Estimates, from a fitted model

Columns: ML-estimated elastic constant C11 [gigapascals]; ML-estimated coefficient of thermal conductivity [W/m·K]; ML-estimated melting temperature [K]; ML-estimated hardness [GPa]; ML-estimated Debye temperature [kelvin]
InTaS4 78 2.01 1300 2.37 229
YAgHg 117 16.9 1300 2.26 197
Ba4BiF11 94 1.04 1300 1.98 271
ZnSn3F8 47.2 1.01 660 2.00 216
Ni4O 259 27.9 1400 3.20 381
Ge12Pt4Y 158 7.4 1200 5.6 204
Ge3As2O9 88 3.30 1000 4.46 335
Cs5Re2F19 20.5 0.69 550 1.17 139